crystal & functional & remark & result \\
\hline
cubic CdF$_{2}$ (110)/monoclinic As$_{2}$Te$_{3}$ (100) interface & ML-r²SCAN+rVV10 with HSE06 band edges & - & VBO (CdF$_{2}$ relative to As$_{2}$Te$_{3}$) -3.77 eV \\
fergusonite GdNbO$_{4}$ (010)/orthorhombic Cs$_{2}$Se$_{3}$ (010) interface & ML-r²SCAN+rVV10 with HSE06 band edges & 4f levels left out & VBO (GdNbO$_{4}$ relative to Cs$_{2}$Se$_{3}$) -3.07 eV \\
P4/mbm RbAlF4(001) on Fm-3m Rb2TeCl6(110) & ML-r²SCAN+rVV10 with HSE06 band edges & - & VBO (RbAlF$_{4}$ relative to Rb$_{2}$TeCl$_{6}$) -1.41 eV \\
rhombohedral RbErS$_{2}$ (0001)/zinc-blende BeTe (110) interface & ML-r²SCAN+rVV10 with HSE06 band edges & 4f levels left out & VBO (RbErS$_{2}$ relative to BeTe) 1.60 eV \\
rock-salt LiH (100)/rhombohedral MnTiO$_{3}$ (0001) interface, coincidence cell 2 & ML-r²SCAN+rVV10 with HSE06 band edges & - & VBO (LiH relative to MnTiO$_{3}$) 0.40 eV \\
wolframite InNbO$_{4}$ (010)/tetragonal AlGaAs$_{2}$ (100) [zincblende (110)] interface & ML-r²SCAN+rVV10 with HSE06 band edges & - & VBO (InNbO$_{4}$ relative to AlGaAs$_{2}$) -3.21 eV \\
orthorhombic Rb$_{2}$PtS$_{2}$ (011)/orthorhombic CsO (011) interface & ML-r²SCAN+rVV10 with HSE06 band edges & - & VBO (Rb$_{2}$PtS$_{2}$ relative to CsO) -0.13 eV \\
Fd-3m Y2Ti2O7(110) on R-3c Al2O3(0001) & ML-r²SCAN+rVV10 with HSE06 band edges & - & VBO (Y$_{2}$Ti$_{2}$O$_{7}$ relative to Al$_{2}$O$_{3}$) -0.23 eV \\
cubic BaO (100)/chalcopyrite AgInTe$_{2}$ (110) interface & ML-r²SCAN+rVV10 with HSE06 band edges & - & VBO (BaO relative to AgInTe$_{2}$) -1.03 eV \\
trigonal SnS$_{2}$ (0001)/cubic GaAs (110) interface & ML-r²SCAN+rVV10 with HSE06 band edges & - & VBO (SnS$_{2}$ relative to GaAs) -1.88 eV \\
cubic PbSe (110)/cubic ZnSe (100) interface & ML-r²SCAN+rVV10 with HSE06 band edges & - & VBO (PbSe relative to ZnSe) 0.66 eV \\
trigonal BaMg$_{2}$Sb$_{2}$ (0001)/rhombohedral GeSb$_{2}$Te$_{4}$ (0001) interface & ML-r²SCAN+rVV10 with HSE06 band edges & - & VBO (BaMg$_{2}$Sb$_{2}$ relative to GeSb$_{2}$Te$_{4}$) 0.36 eV \\
hexagonal Li$_{3}$P (10-11)/orthorhombic InSbS$_{3}$ (001) interface & ML-r²SCAN+rVV10 with HSE06 band edges & - & VBO (Li$_{3}$P relative to InSbS$_{3}$) 1.56 eV \\
cubic NaBr (110)/tetragonal SnO$_{2}$ (100) interface & ML-r²SCAN+rVV10 with HSE06 band edges & - & VBO (NaBr relative to SnO$_{2}$) 0.91 eV \\
cubic GaN (110)/cubic PbTe (100) interface & ML-r²SCAN+rVV10 with HSE06 band edges & - & VBO (GaN relative to PbTe) -1.50 eV \\
cubic CoCr$_{2}$O$_{4}$ (110)/cubic CdS (110) interface & ML-r²SCAN+rVV10 with HSE06 band edges & - & VBO (CoCr$_{2}$O$_{4}$ relative to CdS) 0.06 eV \\
zinc-blende ZnTe (100)/anti-Ruddlesden-Popper Ca$_{4}$P$_{2}$O (001) interface & ML-r²SCAN+rVV10 with HSE06 band edges & - & VBO (ZnTe relative to Ca$_{4}$P$_{2}$O) 0.45 eV \\
tetragonal LaOBr (001)/orthorhombic RuSb$_{2}$ (010) interface & ML-r²SCAN+rVV10 with HSE06 band edges & - & VBO (LaOBr relative to RuSb$_{2}$) -2.52 eV \\
Cmce LaOS(201) on I-42d CuInS2(110) & ML-r²SCAN+rVV10 with HSE06 band edges & - & VBO (LaOS relative to CuInS$_{2}$) -0.02 eV \\
cubic BaF$_{2}$ (110)/tetragonal Rb$_{2}$CaH$_{4}$ (001) interface & ML-r²SCAN+rVV10 with HSE06 band edges & - & VBO (BaF$_{2}$ relative to Rb$_{2}$CaH$_{4}$) -3.90 eV \\
I4mm Pb2ZrTiO6(110) [perovskite (100)] on Pbca PdS2(001) & ML-r²SCAN+rVV10 with HSE06 band edges & - & VBO (Pb$_{2}$ZrTiO$_{6}$ relative to PdS$_{2}$) -0.38 eV \\
rutile CoF$_{2}$ (100)/cubic MgSe$_{2}$ (110) interface & ML-r²SCAN+rVV10 with HSE06 band edges & - & VBO (CoF$_{2}$ relative to MgSe$_{2}$) -1.71 eV \\
orthorhombic Sb$_{2}$Se$_{3}$ (101)/skutterudite IrAs$_{3}$ (100) interface & ML-r²SCAN+rVV10 with HSE06 band edges & - & VBO (Sb$_{2}$Se$_{3}$ relative to IrAs$_{3}$) -1.11 eV \\
tetragonal LaOF (001)/trigonal SrMg$_{2}$N$_{2}$ (10-11) interface & ML-r²SCAN+rVV10 with HSE06 band edges & - & VBO (LaOF relative to SrMg$_{2}$N$_{2}$) -2.88 eV \\
R-3m RbSmS2(11-20) on C2/m AlNbO4(001) & ML-r²SCAN+rVV10 with HSE06 band edges & 4f levels left out & VBO (RbSmS$_{2}$ relative to AlNbO$_{4}$) 2.63 eV \\
rhombohedral Ge$_{4}$As$_{2}$Te$_{7}$ (0001)/spinel MgIn$_{2}$S$_{4}$ (100) interface & ML-r²SCAN+rVV10 with HSE06 band edges & - & VBO (Ge$_{4}$As$_{2}$Te$_{7}$ relative to MgIn$_{2}$S$_{4}$) 2.46 eV \\
cubic SrF$_{2}$ (110)/orthorhombic Ca$_{2}$Sn (001) interface & ML-r²SCAN+rVV10 with HSE06 band edges & - & VBO (SrF$_{2}$ relative to Ca$_{2}$Sn) -7.25 eV \\
cubic LaN (100)/cubic GaAs (110) interface, coincidence cell 4 & ML-r²SCAN+rVV10 with HSE06 band edges & - & VBO (LaN relative to GaAs) -0.25 eV \\
chalcopyrite ZnSnSb$_{2}$ (110)/cubic BaSnO$_{3}$ (110) interface, coincidence cell 3 & ML-r²SCAN+rVV10 with HSE06 band edges & - & VBO (ZnSnSb$_{2}$ relative to BaSnO$_{3}$) 3.13 eV \\
trigonal SnS$_{2}$ (0001)/SiO$_{2}$ (110) [I-42d] interface & ML-r²SCAN+rVV10 with HSE06 band edges & - & VBO (SnS$_{2}$ relative to SiO$_{2}$) 2.45 eV \\
P21/c GeS2(001) on P212121 KAs(001) & ML-r²SCAN+rVV10 with HSE06 band edges & - & VBO (GeS$_{2}$ relative to KAs) -2.73 eV \\
hexagonal GaS (0001)/monoclinic Ga$_{2}$O$_{3}$ (100) interface & ML-r²SCAN+rVV10 with HSE06 band edges & - & VBO (GaS relative to Ga$_{2}$O$_{3}$) 1.90 eV \\